Estimates for ideal, clean interfaces

| Crystal | Theory | Remark | Interfacial work of separation [J/m^2] |
|---|---|---|---|
| MoSi2(001) [I4/mmm] with a CaTi2O4(010) [Cmcm] overlayer | ML-r2SCAN+rVV10 | - | 2.4 |
| Lu2Ti2O7(110) [Fd-3m] with a Co2FeAl(110) [Fm-3m] overlayer | ML-r2SCAN+rVV10 | this method failed a lab check: work of separation | 1 |
| XeF3(10-1) [P21/c] with a MoGe2(100) [Pnma] overlayer | ML-r2SCAN+rVV10 | this method failed a lab check: work of separation | 2.7 |
| NbSi2(0001) [P6222] with a Ta2N(0001) [P-31m] overlayer | ML-r2SCAN+rVV10 | - | 5.1 |
| GeAsSe(001) [Pnna] with a Gd2O3(110) [Ia-3] overlayer | ML-r2SCAN+rVV10 | - | 0.6 |
| Pm-3m MgAu(110) on P-62m Pd2Si(10-10) | ML-r2SCAN+rVV10 | - | 2.4 |
| Co2Si(001) [Pnma] with a Ti2O(10-10) [P-3m1] overlayer | ML-r2SCAN+rVV10 | - | 4.9 |
| I-42m Cu2CdGeTe4(110) on Fm-3m BaS(100) | ML-r2SCAN+rVV10 | - | 0.5 |
| CoAl(110) on ZnO(11−20) (wurtzite type) | ML-r2SCAN+rVV10 | this method failed a lab check: a work of adhesion's change between two substrates | 1.6 |
| Ag2GeS3(010) [Cmc21] with an AuSn4(001) [Ccce] overlayer | ML-r2SCAN+rVV10 | this method failed a lab check: work of separation | 0.8 |
| Pm-3m MgAg(110) on P4/nmm TmOI(001) | ML-r2SCAN+rVV10 | this method failed a lab check: work of separation | 0.5 |
| Pb(111) on CaWO4(112) (scheelite type) | ML-r2SCAN+rVV10 | this method failed a lab check: a work of adhesion's change between two substrates | 0.4 |
| P4/mmm TiAlN2(001) [rock salt (100)] on Fm-3m NaF(100) | ML-r2SCAN+rVV10 | this method failed a lab check: work of separation | 0.6 |
| Fd-3m C(111) on I-42d ZnCN2(110) | ML-r2SCAN+rVV10 | - | 1.6 |
| TbMg(100) [Pm-3m] with a Ga(100) [Cmce] overlayer | ML-r2SCAN+rVV10 | - | 2.6 |
| ZnGa2Se4(001) [I-4] with a ZrTe(10-10) [P-6m2] overlayer | ML-r2SCAN+rVV10 | this method failed a lab check: work of separation | 0.7 |
| Zr3AlN(010) [Cmcm] with an YB2(10-11) [P6/mmm] overlayer | ML-r2SCAN+rVV10 | - | 2.9 |
| YSi2(001) [I41/amd] with a Hf3Si2(111) [P4/mbm] overlayer | ML-r2SCAN+rVV10 | - | 3.1 |
| LiGa(110) [Fd-3m] with an YH2(111) [Fm-3m] overlayer | ML-r2SCAN+rVV10 | - | 1.3 |
| P213 PtAl(111) on P-3m1 Zr5Te6(10-10) | ML-r2SCAN+rVV10 | - | 2.2 |
| PrOCl(001) [P4/nmm] with a VN(100) [Fm-3m] overlayer | ML-r2SCAN+rVV10 | this method failed a lab check: work of separation | 0.5 |
| ScAuSn(110) [F-43m] with a TaB(010) [Cmcm] overlayer | ML-r2SCAN+rVV10 | this method failed a lab check: work of separation | 3.5 |
| RuAs2(010) [Pnnm] with a K3Bi(10-10) [P63/mmc] overlayer | ML-r2SCAN+rVV10 | - | 0.7 |
| YB4(110) [P4/mbm] with an Ag(100) [Fm-3m] overlayer | ML-r2SCAN+rVV10 | - | 2.3 |
| Co2Si(101) [Pnma] with a Pd4Se(110) [P-421c] overlayer | ML-r2SCAN+rVV10 | - | 4.1 |
| Ca(001) on VN(001) (rock salt type) | ML-r2SCAN+rVV10 | this method has passed no lab check, and failed one on pairs that react | 1.5 |
| GaSb(111)A [F-43m] with a LaCu2(0001) [P6/mmm] overlayer | ML-r2SCAN+rVV10 | this method failed a lab check: work of separation | 2.2 |
| Ca(111) on K-terminated KMgF3(001) (cubic perovskite type) | ML-r2SCAN+rVV10 | this method failed a lab check: a work of adhesion's change between two substrates | 0.2 |
| Tc(0001) [P63/mmc] with a WSi2(110) [I4/mmm] overlayer | ML-r2SCAN+rVV10 | - | 4.9 |
| InI(001) [Cmcm] with a Hf3AlN(010) [Cmcm] overlayer | ML-r2SCAN+rVV10 | this method failed a lab check: work of separation | 1.8 |
| Ge4As2Te7(0001) [R-3m] with a Sb2Te2Se(0001) [R-3m] overlayer | ML-r2SCAN+rVV10 | - | 0.3 |
| CdGeAs2(100) [I-42d] with a Mg(10-11) [P63/mmc] overlayer | ML-r2SCAN+rVV10 | this method failed a lab check: work of separation | 1.3 |